Machine-learning estimates, not calculations

Formula & Symmetry & Case & Functional & Remark & Result \\
\hline
monoclinic HfO2 & P21/c & F on O's site next to Re on Hf's site & ML-predicted HSE06 & shallow levels aren't counted & transition level for +1/0 relative to the VBM 4.53 eV \\
zinc-blende GaAs & - & Cd_Ga-C_i complex & ML-HSE06 & shallow levels aren't counted & energy of the +1/0 transition above the valence band top 0.4 eV \\
diamond cubic Si & Fd-3m & Ti on Si's site next to interstitial H & surrogate HSE06 & shallow levels aren't counted & transition level above valence band (+1/-1) 0.72 eV \\
sapphire (Al2O3) & - & S on the O site beside an I_O substitution & ML-predicted HSE06 & shallow levels aren't counted & +3/+2 charge-state transition energy above the VBM 1.54 eV \\
monoclinic ZrO2 & - & C on the O sublattice and a single Ba atom replacing Zr on neighbouring sites & ML-estimated HSE06 & shallow levels aren't counted & ε(+6/+4) − E_V 0.6 eV \\
rutile SnO2 & - & Mo on Sn's site next to Na on Sn's site & ML-estimated HSE06 & shallow levels aren't counted & ε(+2/+1) above the valence band maximum 0.01 eV \\
ZnO (zinc(II) oxide) & - & C dopant on a Zn site complexed with the vanadium interstitial & ML-predicted HSE06 & shallow levels aren't counted & E(2+/+) - E$_{VBM}$ 1.65 eV \\
hexagonal La2O3 & - & Mo_La-V_La complex & ML-HSE06 & shallow levels aren't counted & ε(+2/0) referenced to the valence band edge 1.13 eV \\
4H-SiC & - & one C atom in an interstitial position with substitutional Ti on the Si site as its nearest neighbour & surrogate HSE06 & shallow levels aren't counted & E(0/-1) − E_VBM 2.22 eV \\
crystalline InGaZnO4, with Ga and Zn ordered in rows & - & nearest-neighbor pair of a N atom at an interstitial site and a Si_Ga substitution & ML-HSE06 & shallow levels aren't counted & +1/0 ionization level above the VBM 1.74 eV \\
cubic InP & F-43m & As_In substitutional defect adjacent to a single Li atom replacing In & estimated HSE06 & shallow levels aren't counted & E(0/-1) − E_VBM 1.15 eV \\
hafnon, HfSiO4 & - & B on Hf's site next to Mg on Hf's site & ML-HSE06 & shallow levels aren't counted & +1/0 charge-state transition energy above the VBM 0.54 eV \\
Cu2O & Pn-3m & complex of Ca on the Cu site and Ga replacing an O atom & ML-estimated HSE06 & shallow levels aren't counted & E(+2/0) − E_VBM 0.69 eV \\
zinc-blende ZnSe & - & lanthanum replacing a zinc atom beside chlorine replacing a selenium atom & ML-HSE06 & shallow levels aren't counted & transition level above valence band (+2/0) 2.21 eV \\
beta-Ga2O3 & C2/m & substitutional Si on the Ga site and Ca at a site normally held by Ga on neighbouring sites & estimated HSE06 & shallow levels aren't counted & transition level above valence band (+1/0) 0.53 eV \\
low quartz (SiO2) & - & Ba on Si's site next to Zr on Si's site & ML-estimated HSE06 & shallow levels aren't counted & thermodynamic charge transition level (+1/0) from the valence band 1.07 eV \\
2H-AlN & - & Ti atom occupying an Al site paired with interstitial O & ML-predicted HSE06 & shallow levels aren't counted & energy of the -1/-2 transition above the valence band top 4.85 eV \\
Hf0.5Zr0.5O2 in hafnia's polar orthorhombic form, with Hf and Zr in alternate (001) planes & - & La on Hf's site next to interstitial Zr & ML-HSE06 & shallow levels aren't counted & E(+1/0) − E_VBM 4.43 eV \\
zinc-blende SiGe & F-43m & As_Si-Pt_Ge pair, an ordered alloy & estimated HSE06 & shallow levels aren't counted & (+1/0) level measured from the valence band maximum 0.34 eV \\